# Neural-network predictions for materials that may not exist

| Formula | Symmetry | System | Functional | Result |
|---|---|---|---|---|
| Ga4Ir2Ca3 | C2/m | - | ML-r2SCAN meta-GGA | volume-normalised absorption cross-section of a small spherical particle in water over 700–1350 nm 6.48 μm²/μm³ |
| TlMn7O12 | Im-3 | - | ML-r2SCAN meta-GGA | D(E_F) 0.156 per eV per atom |
| Pb39Ga8NbY15 | Pca21 | - | ML-r2SCAN meta-GGA | D_calc 9.6 g cm⁻³ |
| Ba2GeF8 | C2/m | (100) surface plane, from the bulk band edges | ML-HSE06 hybrid DFT | CBM depth below vacuum 1.44 eV |
| ZrScB3 | Cmcm | - | ML-r2SCAN meta-GGA | D_calc 4.95 g cm⁻³ |
| Zn5Rh2Ni5 | C2/m | - | ML-r2SCAN meta-GGA | lowest unscreened intraband plasma energy over electric-field directions 3.50 eV |
| In5HgSbSe9 | Cm | - | ML-r2SCAN meta-GGA | maximum longitudinal piezoelectric voltage coefficient 108 mV m/N |
| Ga2Ge | Cmcm | - | ML-r2SCAN meta-GGA | D_calc 5.86 g cm⁻³ |